Estimates from a network trained on simulations for known or invented materials (not calculations)

With ML-r²SCAN+U and HSE06, we obtain for MnGaAlO4 (space group P4122, no. 91) a maximum longitudinal g coefficient of 0 mV m/N.
With ML-r²SCAN, we obtain for NiNb2Mo7Te18 (space group Cm) a DOS at E_F of 0.221 per eV per atom.
Calculations on CsTa2Te4 (space group Pmm2, no. 25) with ML-r²SCAN+rVV10 yield an atomic volume of 32.5 A^3/atom.
With ML-r²SCAN+U, we obtain for CaMnCoI3Cl3 (space group P42/mnm, no. 136) a Debye temp. (from avg. phonon frequency) of 242 K.
With ML-HSE06, we obtain for ordered Ta0.5Nb1.5Te3F (space group P-6m2, no. 187) an estimated band gap with SOC of 0.29 eV.
With ML-r²SCAN, we obtain for Li9Zr4Ga2P5 (space group P-3, no. 147) a volumetric mass density of 3.61 g/cm3.
With ML-r²SCAN, we obtain for Zr3CuIn2 (space group P4/mmm, no. 123) a stiffness matrix element C33 of 146 GPa.
With ML-r²SCAN, we obtain for La3NiCu (space group C2/m) a saturation magnetisation μ_0M_s of 0.034 T.
Calculations on a sodium(110)/cobalt aluminide (100) junction with ML-r²SCAN+rVV10 yield a CPD of -1.54 eV.
Calculations on Ta9Mo10Pd12Br3 (space group P63/mmc) with ML-r²SCAN yield a g(E_F) of 0.583 per eV per atom.
Calculations on La2Ce2SnMoO12 (space group C2/c, no. 15) (T/K = 300) with ML-r²SCAN yield a median free path ℓ of the phonons that carry heat of 20.3 nm.
With ML-r²SCAN, we obtain for LaZnGa2 (space group Cmcm, no. 63) a minimum principal-axis bare plasma energy ħω_p,min of 3.28 eV.
With ML-r²SCAN, we obtain for Zn6InSn (space group P-6m2, no. 187) a stiffness matrix element C33 of 96 GPa.
With ML-r²SCAN, we obtain for CuAl2Se4 (space group R3m, no. 160) a stiffness matrix element C44 of 15.4 GPa.
With ML-r²SCAN, we obtain for Sc6RuZn2 (space group P-62m, no. 189) a v_F,rms of 2.11 ×10⁵ m/s.
With ML-r²SCAN+rVV10, we obtain for CsCeAgSe3 (space group P21/m, no. 11) a stiffness matrix element C12 of 16 GPa.